Estimates, from a fitted model

Columns: ML-estimated volume per atom [Å³]; ML-estimated formation enthalpy [eV/atom]; ML-estimated rigidity modulus [GPa]; ML-estimated room-temperature thermal conductivity [W/(m K)]; ML-estimated Debye temperature [kelvin]
TlNi2O2 | 14.01 -0.86 27.5 13.2 230
MnMoO | 12.19 -1.19 80 12.8 430
CrH2KO9S2 | 12.04 -1.72 21.6 1.98 390
BaLi2GeO4 (P63cm) | 12.99 -2.54 42.9 2.83 430
Nd0.98Ce0.02 | 34.2 -0.04 15.7 10.2 160
Sc2B0.09O2.91 | 11.74 -3.89 86 8.5 690
Er3In5S12 | 22.4 -1.32 28.5 1.49 270
As2Ga3K3 | 28.2 -0.46 15.4 2.25 230
PtH12C4Cl4O2 | 11.91 -0.46 5.8 1.35 220
Fe2RbSb2 | 25.4 -0.21 18.1 2.24 200
CuH8C3Cl2O | 10.90 -0.35 6.9 1.34 270
MnAg2PHO3F4 | 12.50 -1.98 17.0 0.84 260
ISbZn2 | 30.4 -0.40 16.6 3.12 190
Cd2FO4P | 12.59 -2.19 33.8 2.27 350
SiH7C3NO5F | 9.15 -1.06 10.0 1.34 350
Cl9O2Pr4Rb2 | 25.9 -2.87 17.2 0.99 210
Al4As2F9K3O8 | 13.00 -2.98 39.0 2.31 460
K3O4 | 18.47 -1.16 11.6 1.51 290
ErGeNaO4 | 13.70 -2.78 40.7 3.59 400
O19Os7Ru19S | 11.69 -0.67 81 8.4 360
BaMgO12P4 | 12.79 -2.80 39.9 2.19 480
Cs2Hf3Co2Cl18 | 27.2 -1.91 9.6 0.84 170
Ba2Hf4O13Sm2 | 14.17 -3.78 92 2.21 440
H16C3S3N24 | 10.56 0.17 5.8 1.61 280
Eu2Ge6S11 | 22.7 -0.91 20.5 1.35 250
Co0.25Ni0.75As2 | 15.89 -0.28 66 21.0 370
Eu2Sn4Pb5 | 29.1 -0.41 18.3 14.7 140
Ge12H12Rb3S | 19.60 -0.08 11.8 1.13 220
Ge2Mg5 | 21.3 -0.30 41.5 6.2 460
LaGa2Sn | 23.6 -0.60 33.7 16.6 270
KNaNbPrSe5 | 28.5 -1.41 13.9 0.74 180
F6GeH12NiO6 | 8.90 -1.50 16.3 1.82 400